Formula  Symmetry  Theory  Result
monoclinic Ti11W5  Pm  ML-r²SCAN+rVV10  Young's modulus (Y) 132 GPa
tetragonal RuCoIn2  P4/mmm  ML-r²SCAN  Im ε_inter at ħω = 0.75 eV 30.3